Surrogate-model predictions

cubic CeO2 (111) grown on cubic Tl2PtCl6 (111)
functional: ML-estimated r2SCAN+rVV10
work per unit area to separate the interface into two free surfaces: 0.52 J/m²

hexagonal WSe2 (0001) grown on tetragonal KAgO (101)
functional: ML-estimated r2SCAN+rVV10
work per unit area to separate the interface into two free surfaces: 0.25 J/m²

orthorhombic SiSe2 (010) grown on cubic LuNiSb (110)
functional: ML-estimated r2SCAN+rVV10
work per unit area to separate the interface into two free surfaces: 0.75 J/m²

ZrO2 (111) (baddeleyite structure)–Ga (010) interface
functional: ML-estimated r2SCAN+rVV10
remark: this method failed a lab check: a work of adhesion's change between two substrates
reversible work per unit area to separate the interface into two free surfaces: 0.69 J/m²

R-3c Ni3C(01-12) on I4/mcm Hf2Si(211)
functional: ML-estimated r2SCAN+rVV10
work per unit area to separate the interface into two free surfaces: 4.39 J/m²

hexagonal PtSn (10-10) grown on cubic CoAl (110)
functional: ML-estimated r2SCAN+rVV10
work per unit area to separate the interface into two free surfaces: 2.57 J/m²

hexagonal YCu5 (10-10) grown on tetragonal Nb21S8 (110)
functional: ML-estimated r2SCAN+rVV10
work per unit area to separate the interface into two free surfaces: 3.37 J/m²

fcc Ag (110) grown on orthorhombic SrN6 (001)
functional: ML-estimated r2SCAN+rVV10
remark: this method failed a lab check: work of separation
work per unit area to separate the interface into two free surfaces: 0.5 J/m²

TaB (101) (CrB type)–Ag (001) interface
functional: ML-estimated r2SCAN+rVV10
remark: this method has passed no lab check, and failed one on pairs that react
reversible work per unit area to separate the interface into two free surfaces: 2.33 J/m²

P4/mbm Hf3Si2(110) on P63/mmc Tm(10-11)
functional: ML-estimated r2SCAN+rVV10
work per unit area to separate the interface into two free surfaces: 3.32 J/m²

oP10-CrB4 (100) grown on hcp Os (10-10)
functional: ML-estimated r2SCAN+rVV10
work per unit area to separate the interface into two free surfaces: 5.34 J/m²

rhombohedral AlF3 (10-14) grown on sulvanite-type Cu3TaTe4 (110)
functional: ML-estimated r2SCAN+rVV10
work per unit area to separate the interface into two free surfaces: 0.62 J/m²